Machine-learning estimates, not calculations

Calculations on vanadium migration by the interstitial mechanism in HfO2 in Pca21 (polar orthorhombic, charge +3) with estimated r²SCAN yield a migration barrier of 2.63 eV.
Calculations on a complex of Cl at the O position and Nb at the Ga position in monoclinic gallia with ML-predicted HSE06 yield a binding energy (positive if they attract) (Fermi level at the host's own trapped hole's level) of -1 eV.
With ML-estimated HSE06, we obtain for Zn on In's site next to interstitial Cu in bixbyite In2O3 in Ia-3 a binding energy (positive if they attract) (Fermi level at mid-gap) of 1.54 eV.
Calculations on Ta interstitial migration in θ-aluminium oxide (charge state +5) with ML-estimated HSE06 yield a migration barrier of 2.32 eV.
With estimated HSE06, we obtain for a complex of O at the Ge position and a Na interstitial defect in zinc-blende Si0.5Ge0.5 in F-43m (compositionally ordered alloy) a binding energy (positive if they attract) (O_Ge(0) + Na_i(+1) → O_Ge–Na_i(+1)) of 0.87 eV.
With ML-predicted HSE06, we obtain for a complex of Fe at the Ga position and Ga on the As site in zinc-blende gallium(III) arsenide in F-43m a binding energy (positive if they attract) (Fe_Ga(0) + Ga_As(+1) → Fe_Ga–Ga_As(+1)) of 0.97 eV.
With surrogate HSE06, we obtain for a complex of a Cl interstitial defect and a F interstitial defect in diamond cubic silicon (remark: shallow levels aren't counted) a transition level above valence band (+2/0) of 0.22 eV.
With estimated HSE06, we obtain for a complex of Ta at the Cd position and a H interstitial defect in zinc-blende cadmium telluride a binding energy (positive if they attract) (between neutral defects) of 1 eV.
Calculations on As on In's site next to Ta on In's site in zinc-blende InP in F-43m with ML-predicted HSE06 yield a binding energy (positive if they attract) (between neutral defects) of 0.37 eV.
Calculations on a complex of In at the Ge position and a Mn interstitial defect in rutile germanium oxide in P42/mnm with estimated HSE06 yield a binding energy (positive if they attract) (Fermi level at the valence band's top) of 1.48 eV.
With ML-predicted HSE06, we obtain for Sc on Si's site next to interstitial Cu in 4H-SiC in P63mc (remark: shallow levels aren't counted) a transition level above valence band (+1/0) of 0.19 eV.
Calculations on a complex of P at the O position and a vanadium interstitial defect in wurtzite beryllia with ML-HSE06 yield a binding energy (positive if they attract) (P_O(-1) + vanadium_i(-1) → P_O–vanadium_i(-2)) of 0.65 eV.
Calculations on a complex of Y at the Si position and a H interstitial defect in alpha-quartz silicon dioxide in P3221 with ML-predicted HSE06 yield a binding energy (positive if they attract) (Y_Si(-1) + H_i(-1) → Y_Si–H_i(-2)) of -0.48 eV.
With surrogate HSE06, we obtain for Li on Ga's site next to a vacancy of Ga in wurtzite GaN in P63mc (remark: shallow levels aren't counted) a transition level above valence band (-3/-4) of 2.61 eV.
Calculations on a complex of Re at a substitutional site and Te at a substitutional site in germanium-I with ML-estimated HSE06 yield a binding energy (positive if they attract) (Re_Ge(0) + Te_Ge(+2) + e⁻ → Re_Ge–Te_Ge(+1)) of 0.83 eV.
Calculations on a complex of Li at the B position and N on the B site in h-boron nitride in P63/mmc with ML-HSE06 (remark: shallow levels aren't counted) yield a transition level above valence band (0/-1) of 2.49 eV.
Calculations on a complex of Zn at the Si position and Zr at the Si position in β-silicon nitride with estimated HSE06 (remark: shallow levels aren't counted) yield a transition level above valence band (-2/-3) of 5.59 eV.
Calculations on Ag interstitial migration in wurtzite aluminum nitride (charge state +2) with estimated r²SCAN yield a migration barrier of 0.85 eV.
Calculations on a complex of As at the Zr position and P at the O position in baddeleyite (zirconium oxide) with surrogate HSE06 yield a binding energy (positive if they attract) (As_Zr(+1) + P_O(+3) → As_Zr–P_O(+4)) of 1.91 eV.
With surrogate HSE06, we obtain for a complex of C at the O position and Y at the La position in A-lanthanum(III) oxide (remark: shallow levels aren't counted) a transition level above valence band (-1/-2) of 3.65 eV.
Calculations on a complex of F at the O position and a Cr interstitial defect in C-type scandium(III) oxide with surrogate HSE06 yield a binding energy (positive if they attract) (F_O(+1) + Cr_i(0) → F_O–Cr_i(+1)) of 0.21 eV.
Calculations on a complex of Li at the Hf position and Y at the Hf position in ordered Hf0.5Zr0.5O2 in Pc (compositionally ordered alloy) with estimated HSE06 (remark: shallow levels aren't counted) yield a transition level above valence band (-1/-2) of 1.44 eV.
Calculations on a complex of Cl at the As position and a N interstitial defect in cubic aluminum arsenide with ML-estimated HSE06 yield a binding energy (positive if they attract) (Cl_As(+2) + N_i(-1) → Cl_As–N_i(+1)) of 1.77 eV.
Calculations on a complex of Sn at the Ga position and a H interstitial defect in CuAu-I ordered In0.5Ga0.5As in P-4m2 (compositionally ordered alloy) with surrogate HSE06 (remark: shallow levels aren't counted) yield a transition level above valence band (+2/0) of 0.46 eV.
With estimated HSE06, we obtain for a complex of Sn at the B position and Zr at the B position in cubic boron arsenide in F-43m (remark: shallow levels aren't counted) a transition level above valence band (+1/0) of 1.81 eV.